tetragonal YPdZnGa2 (No. 119) | ML-DFT (r2SCAN) | elastic constant (C44): 36 GPa
rhombohedral CrMnTaF (No. 166) | ML-r2SCAN+rVV10 | size of the spin polarisation at Fermi level: 1 %